Predictions of a model fitted to DFT for materials that may not exist (not calculations)

[ML-r²SCAN+rVV10] KAl6S2N5 (P-4m2): incompressibility = 120 GPa
[ML-PBEsol] YScCr2Si2C (Cm): incompressibility = 148 GPa
[ML-r²SCAN] Li5ZnVSiO8 (P-42m): incompressibility = 86 GPa
[ML-r²SCAN+rVV10] MnZr2Se4S2 (Cc): incompressibility = 32.8 GPa